Learned estimates of DFT results for known or invented materials (not first-principles results)

YNbO4 (space group C2/c), interstitial H by ML-DD-RSH-CAM (remark: further charges may be stable) → acceptor ionization energy (0/−) 5.08 eV
Al0.125Ga0.875As/Al0.8125Ga0.1875As on AlAs(001) by ML-HSE06 + SOC (remark: this method failed a lab check) → conduction band offset ΔEc (positive if lower in Al₀.₁₂₅Ga₀.₈₇₅As) 0.15 eV